Task: estimate the ML-DFT (r2SCAN) result for the La-Tl compound LaTl3 (space group Pm-3m).
Answer: ρ(300 K) 22.0 μΩ cm